Machine-learning estimates for materials that may not exist (not calculations):

We ran ML-r2SCAN0 on Sr2ZrF8 [C2/c] (remark: without LO-TO splitting) and found that its ω_max(Γ) is 564 cm⁻¹.

When Ti2V5C4N3 [R-3m] is calculated with ML-r²SCAN (remark: without LO-TO splitting), the ω_max(Γ) is 745 cm⁻¹.

When BeZnMgO3 [P6322, hexagonal] is calculated with ML-r²SCAN (remark: without LO-TO splitting), the ω_max(Γ) is 822 cm⁻¹.

We ran ML-r²SCAN on HoAsBr [Pnma] (remark: without LO-TO splitting) and found that its ω_max(Γ) is 223 cm⁻¹.

We ran ML-r²SCAN on K3Rb3Mo2O6F6 [R3] (remark: without LO-TO splitting) and found that its ω_max(Γ) is 889 cm⁻¹.

When MgCa3C2O8 [P21/c, monoclinic] is calculated with ML-r²SCAN (remark: without LO-TO splitting), the ω_max(Γ) is 1382 cm⁻¹.

When Cr3TlO8 [C2/m, monoclinic] is calculated with ML-r2SCAN+U (remark: without LO-TO splitting), the ω_max(Γ) is 1017 cm⁻¹.

We ran ML-r2SCAN+rVV10 on PSF [P21/m] (remark: without LO-TO splitting) and found that its ω_max(Γ) is 672 cm⁻¹.